Output of a DFT surrogate (not simulated directly).

We ran ML-DFT-r2SCAN on ScGa(PO4)2 (I-4m2) and found that its max. piezo charge constant d (shear mode) is 3.8 pC/N.
We ran ML-DFT-r2SCAN on Ra2As6O11 (P1) and found that its max. piezo charge constant d (shear mode) is 22.4 pC/N.
When KRbAu2Br8O24 (Amm2) is calculated with ML-DFT-r2SCAN, the max. piezo charge constant d (shear mode) is 16.7 pC/N.
When Sr2YInS5 (Cmc21) is calculated with ML-r2SCAN+rVV10 and r2SCAN, the max. piezo charge constant d (shear mode) is 10.2 pC/N.
We ran ML-DFT-r2SCAN on Ba2P6O11 (P1) and found that its max. piezo charge constant d (shear mode) is 21.0 pC/N.
When Ca4Sb2Te (I-42d) is calculated with ML-r2SCAN+rVV10 and r2SCAN, the max. piezo charge constant d (shear mode) is 11.2 pC/N.
We ran ML-r2SCAN+rVV10 and r2SCAN on Li2GaAlSe4 (I-4) and found that its max. piezo charge constant d (shear mode) is 6.7 pC/N.
When Ba4Sb2Te (I-42d) is calculated with ML-r2SCAN+rVV10 and r2SCAN, the max. piezo charge constant d (shear mode) is 8.6 pC/N.
We ran ML-r2SCAN+rVV10 and r2SCAN on AgIn5Te4S4 (P-42m) and found that its max. piezo charge constant d (shear mode) is 13.5 pC/N.
When KLiMnS2 (I-4m2) is calculated with ML-r2SCAN+rVV10 and r2SCAN, the max. piezo charge constant d (shear mode) is 8.7 pC/N.
We ran ML-r2SCAN+U on CoFe3O6 (R3) and found that its max. piezo charge constant d (shear mode) is 3.6 pC/N.
We ran ML-DFT-r2SCAN on Nowotny–Juza LiZnP and found that its max. piezo charge constant d (shear mode) is 11.5 pC/N.
We ran ML-DFT-r2SCAN on Li3FePIrO8 (Pmn21) and found that its max. piezo charge constant d (shear mode) is 11.3 pC/N.
We ran ML-r2SCAN+rVV10 and r2SCAN on CaHgCd2S4 (I-42m) and found that its max. piezo charge constant d (shear mode) is 29.2 pC/N.
We ran ML-DFT-r2SCAN on SrAlPSe (P63mc) and found that its max. piezo charge constant d (shear mode) is 8.8 pC/N.
We ran ML-DFT-r2SCAN on SnGa2O4 (Ama2) and found that its max. piezo charge constant d (shear mode) is 44 pC/N.